{"compound": "amorphous Cr56Sn44 oxynitride with 16% N", "method": "ML-r²SCAN with HSE06's shift", "remark": "a learned potential made the glass; this method failed a lab check", "estimated E_Tauc [eV]": 3.25}
{"compound": "tetragonal WSi2(001)/hexagonal Ru(10-10) interface", "method": "ML-r²SCAN+rVV10", "remark": "this method failed a lab check", "work of separation per unit area [J m-2]": 5.25}
{"compound": "In2BaTe2S2", "space_group": "C2, #5", "system": "potassium substitutional on barium (KBa)", "method": "ML-r²SCAN with HSE06 band edges", "remark": "further charges may be stable", "acceptor level (0/−) above E_v [eV]": 0.24}
{"compound": "ScTa2Cd", "space_group": "P4/nmm", "system": "(001) surface", "method": "ML-r2SCAN", "E_vac − E_F [eV]": 3.80}
{"compound": "Al3Ga5Zn4O16", "space_group": "R3m, #160", "method": "ML-r2SCAN", "G [GPa]": 86}
{"compound": "Ga2Ag2Sr", "space_group": "P4/nmm, #129", "system": "paired Ga-on-Ag and Ag-on-Ga antisites, charge: 0", "method": "ML-r2SCAN", "formation energy of a pair of neighbouring anti-site defects [eV]": 0.10}
{"compound": "CuSi3As2Se2", "space_group": "P-4m2, #115", "system": "arsenic monovacancy (VAs), at the chemical potential limit most favorable to the defect", "method": "ML-r²SCAN with HSE06 band edges", "remark": "further charges may be stable", "E_form (E_F at midgap) [eV]": 2.37}
{"compound": "SrRa3Te4", "space_group": "Cmmm, #65", "method": "ML-r²SCAN+rVV10", "m_h* [m_0]": 0.75}
{"compound": "amorphous Si83Hf17 oxynitride with 83% N", "method": "ML-r²SCAN+rVV10", "remark": "a learned potential made the glass", "elastic modulus (E) [GPa]": 206}
{"compound": "Pt4Pd2La2P", "space_group": "I4/mmm, #139", "method": "ML-r2SCAN", "bare plasma frequency ω_pl [eV]": 3.78}
{"compound": "Ta5Ba2O9", "space_group": "P4/mmm, #123", "method": "ML-r2SCAN", "average linear thermal expansion coefficient at 300 K [ppm/K]": 6.5}
{"compound": "hafnium-copper-tantalum-titanium glass (32 at.% Hf, 31 at.% Cu, 25 at.% Ta and 12 at.% Ti)", "method": "ML-r2SCAN", "remark": "a learned potential made the glass; the modulus is about 15% above a fully relaxed glass's", "elastic modulus (E) [GPa]": 99}
{"compound": "Mn24Ag4Te15S5", "space_group": "P4/mmm", "method": "ML-r²SCAN+rVV10", "bulk elastic modulus [GPa]": 39.9}
{"compound": "NbNa3S4", "space_group": "P-43m, #215", "system": "arsenic substitutional on sulfur (AsS)", "method": "ML-r²SCAN with HSE06 band edges", "remark": "further charges may be stable", "acceptor level (0/−) above E_v [eV]": 2.05}
{"compound": "In2O3", "space_group": "Ia-3, #206", "system": "magnesium substitutional on indium (MgIn), at the chemical potential limit most favorable to the defect", "method": "ML-r²SCAN with HSE06 band edges", "remark": "further charges may be stable", "E_form (E_F at midgap) [eV]": 1.63}
{"compound": "C2S2IBr3", "space_group": "P42/m, #84", "method": "ML-r2SCAN", "ε_s": 5.23}